According to ML-r²SCAN, Mg₆Sn₂Ge [No. 71] has an E_f of -0.27 eV/atom.
At the ML model of a learned potential level, amorphous S-As-Sb-Ge (26 at.% As, 13 at.% Sb and 10 at.% Ge, balance S) shows a mass density (ρ) of 3.47 g/cm³.
According to ML-r²SCAN, the (01-11) surface of Sr2Ca3Ge4 [P-3] has a vacuum work function of 2.86 eV.
At the ML-r2SCAN+rVV10 level, the (001) facet of NaV₄Cr₂P₄O₂₄ [No. 2] shows a surface formation energy of 0.64 J m-2.